Estimated by a model fitted to DFT

estimated r2SCAN+rVV10 predicts that a NaCl-type NdS (100)/L21 Co2FeSi (100) junction has a work of separation of 2.1 J/m².
estimated r2SCAN+rVV10 predicts that Im-3m Ta(100) on P-421m AgYTe2(001) (remark: this method failed a lab check: work of separation) has a work of separation of 1.9 J/m².
estimated r2SCAN+rVV10 predicts that Pm-3m LaSn3(100) on Pnma Ni2Ge(100) has a work of separation of 2.2 J/m².
estimated r2SCAN+rVV10 gives a tetragonal Sn (101)/orthorhombic PdGe (111) junction a work of separation of 1.9 J/m².
estimated r2SCAN+rVV10 gives a tetragonal LaCuOSe (100)/tetragonal AlGaAs2 (100) [zincblende (110)] junction a work of separation of 0.7 J/m².
estimated r2SCAN+rVV10 predicts that a hexagonal Hf2S (10-10)/hexagonal InGaO3 (0001) junction (remark: this method failed a lab check: work of separation) has a work of separation of 2.7 J/m².
estimated r2SCAN+rVV10 predicts that an orthorhombic HfSi2 (021)/cubic AlAs (110) junction (remark: this method failed a lab check: work of separation) has a work of separation of 1.2 J/m².
estimated r2SCAN+rVV10 gives a hexagonal Sr (0001)/cubic FeCo (110) junction a work of separation of 2.3 J/m².
estimated r2SCAN+rVV10 gives Fm-3m GeTe(110) on P4/nmm BiOI(001) a work of separation of 0.3 J/m².
estimated r2SCAN+rVV10 predicts that an orthorhombic FeAl3Si2 (100)/tetragonal CrO2 (110) junction has a work of separation of 2.3 J/m².
estimated r2SCAN+rVV10 predicts that a hexagonal Ti (0001)/orthorhombic SrSn (010) junction has a work of separation of 1.6 J/m².
estimated r2SCAN+rVV10 gives a rhombohedral Sr3P2O8 (0001)/cubic NaCl (100) junction a work of separation of 0.4 J/m².
estimated r2SCAN+rVV10 gives a cubic V3Sn (100)/hexagonal Ru7B3 (10-10) junction a work of separation of 5.3 J/m².
estimated r2SCAN+rVV10 gives P42/mnm IrO2(100) on Pnnm OsSb2(010) (remark: this method failed a lab check: work of separation) a work of separation of 2.2 J/m².
estimated r2SCAN+rVV10 gives I4/mmm TiAl3(001) on R-3m NaInS2(10-14) (remark: this method failed a lab check: work of separation) a work of separation of 1.7 J/m².
estimated r2SCAN+rVV10 predicts that R-3m PtCoO2(11-20) on P-3m1 SrMg2Bi2(10-11) (remark: this method failed a lab check: work of separation) has a work of separation of 1.8 J/m².
estimated r2SCAN+rVV10 gives a β-Mo2N (001)/rock-salt ThP (100) junction a work of separation of 2.7 J/m².
estimated r2SCAN+rVV10 predicts that a hexagonal LiO (10-12)/half-Heusler DyNiSb (110) junction has a work of separation of 3.5 J/m².
estimated r2SCAN+rVV10 gives a tetragonal Nb5Se4 (110)/hexagonal CdS (11-20) junction (remark: this method failed a lab check: work of separation) a work of separation of 0.7 J/m².
estimated r2SCAN+rVV10 predicts that a hexagonal Ti (0001)/tetragonal Ta2Ni (110) junction has a work of separation of 5.5 J/m².
estimated r2SCAN+rVV10 gives P63/mmc Ti2AlN(0001) on P6/mmm NbB2(10-11) a work of separation of 4.6 J/m².
estimated r2SCAN+rVV10 predicts that a tetragonal Zr2Si (101)/tetragonal TiAlN2 (001) [rock salt (100)] junction has a work of separation of 2.1 J/m².
estimated r2SCAN+rVV10 gives the Ti-terminated aluminium diboride-type TiB2 (0001)–Ce (001) interface (remark: this method has passed no lab check, and failed one on pairs that react) a work of separation of 3 J/m².
estimated r2SCAN+rVV10 predicts that a cubic LuMg (100)/rhombohedral B (10-11) junction (remark: this method failed a lab check: work of separation) has a work of separation of 4.2 J/m².
estimated r2SCAN+rVV10 gives a MAX-phase Ti2AlN (0001)/corundum-type Mg4Nb2O9 (0001) junction (remark: this method failed a lab check: work of separation) a work of separation of 2.9 J/m².
estimated r2SCAN+rVV10 gives the BN (110) (zinc blende type)–Zr (0001) interface (remark: this method failed its lab check) a work of separation of 2.7 J/m².
estimated r2SCAN+rVV10 gives an orthorhombic Ti6Ge5 (010)/fcc Co (100) junction a work of separation of 3.9 J/m².
estimated r2SCAN+rVV10 gives the Sc-terminated aluminium diboride-type ScB2 (11−21)–Fe (110) interface (remark: this method has passed no lab check, and failed one on pairs that react) a work of separation of 3.4 J/m².
estimated r2SCAN+rVV10 gives Fd-3m Ge(110) on I41/amd Mg2NF(101) a work of separation of 1.1 J/m².
estimated r2SCAN+rVV10 gives P6/mmm YSi2(11-20) on Fm-3m CdF2(110) (remark: this method failed a lab check: work of separation) a work of separation of 1.3 J/m².
estimated r2SCAN+rVV10 predicts that a monoclinic Co2Al9 (001)/L12 CuAu3 (100) junction has a work of separation of 3.7 J/m².
estimated r2SCAN+rVV10 gives a monoclinic BiSe2 (100)/rhombohedral GeTe (11-20) junction a work of separation of 0.9 J/m².